Estimates from a network trained on simulations for possibly hypothetical materials.

- BiScO3/YGa0.25Lu0.75O3 heterojunction on a (001) BaHf0.25Ge0.75O3 substrate: an ML model of a dielectric-dependent hybrid+SOC (remark: this method failed a lab check) conduction-band offset (YGa0.25Lu0.75O3 minus BiScO3) 2.0 eV
- KNi3Ge2Pd4S3 (space group Cmm2), (010) facet: ML-DFT-r2SCAN OOH adsorption energy using the regularized-restored SCAN (r²SCAN) functional 3.5 eV